Properties predicted by machine learning for possibly hypothetical materials (not first-principles results).

Ag₂Ta₄O₁₁ (space group Cc) was studied in ML-r²SCAN, where its electron DOS effective mass equals 2.15 mₑ.
Within ML-r²SCAN, Ba₅Ta₂O₉Cl₂ (space group P6₃/mmc) is found to have an electron DOS effective mass of 0.90 mₑ.
Within ML-r²SCAN, EuAuO₃ (space group P2₁/m) is found to have an electron DOS effective mass of 10.0 mₑ.
Within ML-r2SCAN+U, SrCuF₄ (space group I4₁/a) is found to have an electron DOS effective mass of 29 mₑ.
Within ML-r2SCAN+rVV10, ordered CaTe₀.₂₅S₀.₇₅ (space group R3̄m) is found to have an electron DOS effective mass of 0.93 mₑ.
AgCoTiS₄ (space group P2) was studied in ML-r²SCAN, where its electron DOS effective mass equals 2.15 mₑ.
Li₂H₆N₈O₄ (space group P1̄) was studied in ML-r2SCAN+rVV10, where its electron DOS effective mass equals 6.6 mₑ.
K₂LaAtO₆ (space group Fm3̄m) was studied in ML-r²SCAN, where its electron DOS effective mass equals 0.81 mₑ.
Within ML-r2SCAN+rVV10, C8H20Cl2O2S (space group C2/c) is found to have an electron DOS effective mass of 3.4 mₑ.
Within ML-r2SCAN+rVV10, K₂Rb₆BeZn₃Sn₃Te₁₄ (space group I4̄2m) is found to have an electron DOS effective mass of 0.48 mₑ.
Within ML-r2SCAN+rVV10, Rb₃Bi₃PaS₈ (space group P4/mmm) is found to have an electron DOS effective mass of 0.62 mₑ.
HfOF₄ (space group P6₃/m) was studied in ML-r2SCAN+rVV10, where its electron DOS effective mass equals 12.1 mₑ.
Sr5Cu2N4 (space group P4/ncc) was studied in ML-r²SCAN, where its electron DOS effective mass equals 0.82 mₑ.
Within ML-r²SCAN, Mg₈Te₃SeSO₃ (space group Fm3̄) is found to have an electron DOS effective mass of 0.32 mₑ.
Tl₃Pm₂BiTe₆ (space group P4mm) was studied in ML-r2SCAN+rVV10, where its electron DOS effective mass equals 0.60 mₑ.
Within ML-r²SCAN, Rb₄Li₂Yb₂Cl₃F₉ (space group R3̄) is found to have an electron DOS effective mass of 21.4 mₑ.
Within ML-r2SCAN+U, Ca₆MnCu₃Te₃O₁₉ (space group P2₁2₁2₁) is found to have an electron DOS effective mass of 4.1 mₑ.
BeCd₃TeS₃ (space group P1̄) was studied in ML-r²SCAN, where its electron DOS effective mass equals 0.198 mₑ.
Within ML-r2SCAN+rVV10, C₁₀H₁₄CdN₈O₂ (space group P1̄) is found to have an electron DOS effective mass of 7.3 mₑ.
CaRe₂O₈ (calcium perrhenate) (space group P3̄) was studied in ML-r2SCAN+rVV10, where its electron DOS effective mass equals 4.9 mₑ.
C₁₄H₉CuN₆S (space group P1̄) was studied in ML-HSE06 with spin–orbit coupling, where its electron DOS effective mass equals 4.6 mₑ.
Within ML-r2SCAN+rVV10, Tl₃La₂BiSe₆ (space group C2/m) is found to have an electron DOS effective mass of 0.54 mₑ.
Within ML-r²SCAN, K₃CeSc₂S₆ (space group C2/m) is found to have an electron DOS effective mass of 1.04 mₑ.
Within ML-r²SCAN, Ba₂SrPoO₆ (space group R3̄) is found to have an electron DOS effective mass of 0.70 mₑ.